Predictions of a model fitted to DFT (not first-principles results):

ML-DFT (r2SCAN) predicts that triclinic Cs9F32Nb4Rb3 in P1 has a formation energy of -3.33 eV per atom.

ML-DFT (r2SCAN) predicts that tetragonal BiCu3In4La16 in P-4m2 has a formation energy of -0.36 eV per atom.